Surrogate-model predictions

| Formula | Case | Functional | Remark | (-/+) transition level above the valence band [eV] |
|---|---|---|---|---|
| m-HfO₂ | pair made of As substituting for O and Mg substituting for Hf | ML-hybrid DFT (HSE06) | shallow levels aren't counted | 2.94 |